Estimates, from a fitted model

For each compound: ML-estimated band gap [eV]; ML-estimated heat of formation [eV/atom]; ML-estimated shear modulus [gigapascals]; ML-estimated melting temperature [kelvins]; ML-estimated average atomic volume [Å³ per atom]
CsTbSe2 | 2.93, -1.99, 22.9, 1716, 32.3
Y0.2In0.8N | 1.57, -0.44, 54, 1788, 15.36
Cs3Sb0.89Bi1.11Br9 | 2.39, -1.32, 7.3, 931, 38.5
Gd₃WO₆Br₃ (P6₃/m) | 3.42, -2.94, 43.2, 1658, 16.27
CuBaAs₂Se₆ | 1.34, -0.57, 13.5, 871, 26.3
TlV₂HO₆ | 2.46, -1.94, 16.8, 785, 14.28
Yb₂Zn₀.₀₃Cd₀.₉₇Se₄ | 1.83, -1.55, 18.6, 1552, 27.5
thallium tin triiodide (TlSnI₃) | 1.93, -0.58, 8.0, 575, 40.0
Na₂CoH₄ClO₄ | 3.66, -1.40, 16.4, 749, 11.39
Sr0.95Eu0.05V3S7 | 0.84, -1.22, 20.0, 1301, 20.9
sodium hexabromoplatinate(IV) (Na₂PtBr₆) | 1.68, -1.02, 6.4, 676, 28.7
Cs2Zr0.9Si0.1Se3 (Cmcm) | 1.94, -1.54, 9.7, 1228, 36.6
Tl₂SiCl₆ | 4.52, -1.31, 7.6, 583, 27.5
Tl₂In₂TeSe₃ | 1.15, -0.52, 14.4, 1020, 29.2
Pt(HN)₂ | 2.16, 0.12, 32.6, 720, 9.10
Te₀.₀₁Se₀.₉₉ | 1.86, 0.03, 9.8, 488, 27.5
AlAs₀.₀₁P₀.₉₉ | 2.44, -0.82, 49.4, 2375, 20.5
Ga2SbO4Br7 | 2.53, -1.06, 6.9, 517, 28.2
Ba₂TbPtSe₆ | 1.03, -1.53, 21.7, 1451, 27.2
Na4Bi4S9 | 0.99, -0.75, 23.2, 1094, 24.0
K₃P₃O₈ | 7.27, -2.53, 13.7, 922, 16.07
Cs₂Gd₂As₂Se₉ | 1.67, -1.10, 10.6, 1008, 31.0
RbGd₀.₈Dy₀.₂S₂ | 3.70, -2.10, 26.7, 1780, 27.7
NaIn5Te8 | 1.18, -0.49, 11.0, 942, 34.8
CdInSe2Br | 2.16, -0.78, 13.7, 996, 27.7
HfSeO | 2.48, -2.68, 56, 2099, 16.52
Cu₀.₈Ba₁.₂PbO₂ | 1.62, -1.76, 29.9, 1341, 19.89
Cd₀.₉₅Mg₀.₀₅Se | 1.89, -0.76, 15.2, 1428, 27.9
Ti0.7Zr0.3O2 | 3.46, -3.41, 85, 2123, 10.85
Sr₂CrO₃F₂ | 1.64, -3.22, 41.7, 1687, 13.78
La₀.₉₉Ce₀.₀₁I₃ | 3.26, -1.77, 12.2, 1053, 38.4
Ag₃SBr₀.₂I₀.₈ | 1.04, -0.19, 10.7, 902, 23.2